This document contains no calculations or measurements, only machine-learned estimates of what each named method would give. Some random noise has been added.

We consider the 1NN complex of interstitial Cu with one Re atom in place of a host N atom in orthorhombic Si2N2O, for which the ML-HSE06 pair stabilization energy (energy saved by combining two neutral defects into a neutral complex) is 3.5 eV.
With the ML-HSE06 functional, the pairwise binding energy for the O_i defect adjacent to Li at an interstitial site in Ga2O3 (C2/m) (remark: all defects neutral) works out to 1.6 eV.
The predicted pairing energy (isolated neutral defects minus neutral pair, positive if bound) for the H-on-O substitution and Cr at an interstitial site in adjacent positions in the Al2O3 (R-3c) lattice, using ML-HSE06, is 3.5 eV.
For Bi occupying one O site and the Pt interstitial side by side in hafnon, HfSiO4 (remark: all defects neutral), the ML-HSE06 defect-pair binding energy is about 5.8 eV.
Our ML-HSE06 estimate of the pairwise binding energy for the first-neighbour pair formed by the Ag interstitial and an extra W atom between lattice sites in C (remark: all defects neutral) is 4.3 eV.
Based on ML-HSE06, the pair dissociation energy (energy needed to split the neutral pair into isolated neutral defects) for Sr substituting for B next to an extra Mn atom between lattice sites in BN (F-43m) is estimated at about 5.2 eV.
Note on Sn substituting for Cu paired with P at a site normally held by O at nearest-neighbour distance in Cu2O: pair dissociation energy (energy needed to split the neutral pair into isolated neutral defects) with ML-HSE06 is 1.1 eV.
